Within ML-r2SCAN meta-GGA, Nd6Cu2SiRu6O25 (No. 75) (remark: without LO-TO splitting) is found to have a highest optical phonon frequency at Γ of 806 cm^-1. Within ML-r²SCAN0, Be2Zn7Po8S2 (No. 121) (remark: without LO-TO splitting) is found to have a highest optical phonon frequency at Γ of 522 cm^-1. NaGaTi2O6 (P21/m) was studied in ML-PBE0 (remark: without LO-TO splitting), where its highest optical phonon frequency at Γ equals 881 cm^-1. Within ML-r2SCAN meta-GGA, Na4NbAlCuIrO10 (No. 15) (remark: without LO-TO splitting) is found to have a highest optical phonon frequency at Γ of 815 cm^-1.